Estimated by a model fitted to DFT

| Crystal | Functional | Work of separation [J/m2] |
|---|---|---|
| Pm-3m NdHg(100) on Fm-3m TiN(100) | ML-estimated r2SCAN+rVV10 | 1.65 |
| film of orthorhombic Pt3Ge2 (100) on fcc Co (100) | ML-estimated r2SCAN+rVV10 | 3.59 |